Rough figures, taken from calculations and perturbed at random

With approximate HSE, we obtain for a Zr–Sr defect pair (Zr$_{Hf}$–Sr$_{Hf}$) in HfO$_{2}$ (space group Pca2$_{1}$) an E$_{b}$ (positive if bound) for neutral pair from neutral constituents of -0.02 eV.
Calculations on an In–Cd defect pair (In$_{Ga}$–Cd$_{Ga}$) in wurtzite GaN with approximate HSE yield an E$_{b}$ (positive if bound) for E$_{F}$ at the VBM of -0.07 eV.
Calculations on a Cl–Cl defect pair (Cl$_{O}$–Cl$_{O}$) in wurtzite ZnO with approximate HSE yield an E$_{b}$ (positive if bound) for E$_{F}$ at midgap of -0.36 eV.
With approximate HSE, we obtain for a Li–Li defect pair (Li$_{Zn}$–Li$_{Zn}$) in InGaZnO$_{4}$ (space group P2/m) (chemically ordered alloy) an E$_{b}$ (positive if bound) for Li$_{Zn}^{1-}$ + Li$_{Zn}^{1-}$ -> (Li$_{Zn}$–Li$_{Zn}$)$^{2-}$ of 0.06 eV.
Calculations on a H–vacancy defect pair (H$_{i}$–V$_{Si}$) in zinc-blende SiC with approximate HSE (remark: v_Si–H_i can rearrange into a lower defect; v_Si can rearrange into a lower defect) yield an E$_{b}$ (positive if bound) for V$_{Si}^{0}$ + H$_{i}^{1-}$ -> (V$_{Si}$–H$_{i}$)$^{1-}$ of 4.95 eV.
Calculations on a vacancy–vacancy defect pair (V$_{O}$–V$_{Al}$) in theta-Al$_{2}$O$_{3}$ with approximate HSE yield an E$_{b}$ (positive if bound) for neutral pair from neutral constituents of 7.91 eV.